These calculated values have been blurred a little, so none is exact.

Going by approximate HSE, the 3D migration barrier for interstitial Br (Br<sub>i</sub>) diffusion in strontium titanate (SrTiO<sub>3</sub>) (I4/mcm, tetragonal, tetragonal, q=+1) (remark: The lowest form's or the saddle's largest moves, in the smaller cell and then in HSE06, add up to over 0.8 Å, so HSE06's value is less sure) should be 1.60 eV.
The value we adopt for the approximate HSE migration barrier in the (1 0 0) plane of Ge migration by the interstitial mechanism in ZrO2 (P21/c, monoclinic, charge +4) is 2.34 eV.
For interstitial Mg (Mg<sub>i</sub>) diffusion in titanium dioxide (TiO<sub>2</sub>) (P4<sub>2</sub>/mnm, tetragonal, rutile, q=+2), we find the approximate HSE E<sub>mig</sub> along [0 0 1] to be 0.30 eV.
The approximate r²SCAN functional places the 3D migration barrier for diffusion of B-site Al via B vacancies in boron nitride (BN) (F-43m, cubic, zinc-blende, q=-3) at about 3.50 eV.
Based on approximate HSE, the 3D migration barrier for interstitial vanadium diffusion in strontium titanate (SrTiO<sub>3</sub>) (I4/mcm, tetragonal, tetragonal, q=+5) is estimated at 1.9 eV.
Applied to diffusion of Al-site Zn via Al vacancies in aluminum arsenide (AlAs) (F-43m, cubic, zinc-blende, q=-4) (remark: The guest and the vacancy have formal charges of one sign, so they may repel, and be kept together only by the definition), approximate HSE gives the 3D migration barrier as 1.59 eV.
The 3D migration barrier for diffusion of Ti-site Sn via Ti vacancies in titanium nitride (TiN) (Fm-3m, cubic, rock-salt), according to approximate r²SCAN, is 3.67 eV.
Within approximate HSE, the 3D migration barrier for interstitial Sb (Sb<sub>i</sub>) diffusion in boron arsenide (BAs) (F-43m, cubic, zinc-blende, q=+1) comes to about 3.58 eV.
If approximate HSE is used for interstitial As (As<sub>i</sub>) diffusion in lanthanum oxide (La<sub>2</sub>O<sub>3</sub>) (P-3m1, trigonal, hexagonal, q=+3) (remark: The lowest form's or the saddle's largest moves, in the smaller cell and then in HSE06, add up to over 0.8 Å, so HSE06's value is less sure), the resulting migration barrier in the (0 0 1) plane is about 2.1 eV.
The approximate HSE result for the E<sub>mig</sub> along [0 1 0] of interstitial Be (Be<sub>i</sub>) diffusion in yttrium fluoride (YF<sub>3</sub>) (Pnma, orthorhombic, orthorhombic, q=+2) is about 0.67 eV.
The approximate HSE functional places the 3D migration barrier for diffusion of O-site F via O vacancies in tin dioxide (SnO<sub>2</sub>) (P4<sub>2</sub>/mnm, tetragonal, rutile, q=+1) (remark: The lowest form has the vacancy as far from the guest as the definition allows, so they may repel, and be kept together only by the definition; In r2SCAN, at the highest saddle, a mostly filled level lies 0.13 eV above the host's conduction edge, so with that method's gap the defect may not hold this charge there) at about 2.96 eV.
Based on approximate r²SCAN, the migration barrier in the (1 0 0) plane for interstitial Pd (Pd<sub>i</sub>) diffusion in hafnium oxide (HfO<sub>2</sub>) (P2<sub>1</sub>/c, monoclinic, monoclinic, q=+2) is estimated at about 3.59 eV.
The predicted 3D migration barrier for interstitial S (S<sub>i</sub>) diffusion in strontium titanate (SrTiO<sub>3</sub>) (I4/mcm, tetragonal, tetragonal, q=0), using approximate r²SCAN, is 0.9 eV.
This section concerns interstitial F (F<sub>i</sub>) diffusion in cadmium telluride (CdTe) (F-43m, cubic, zinc-blende, q=-1), whose 3D migration barrier in approximate HSE is about 0.76 eV.
In the approximate r²SCAN description of interstitial Be (Be<sub>i</sub>) diffusion in silicon carbide (SiC) (F-43m, cubic, 3C, q=+2), the 3D migration barrier is about 3.02 eV.
Estimated 3D migration barrier for O migration by the interstitial mechanism in Ta (Im-3m, bcc) (approximate r²SCAN): 1.0 eV.
